Tb6Sn3IrPt2 [No. 189] / ML-DFT (r2SCAN) (remark: 4f levels left out) / estimated bandgap 0.0 eV
Sc3AsSe3 [No. 214] / ML-hybrid DFT (HSE06) / enthalpy of formation -1.8 eV atom⁻¹
Sr2Mg12Co7 [No. 174] / ML-DFT (r2SCAN) / rigidity modulus 25 GPa
Sr2InTaO6 [No. 225], In_Ta + Ta_In antisite pair, charge: 0 / ML-DFT (r2SCAN) / close anti-site pair energy 1.1 eV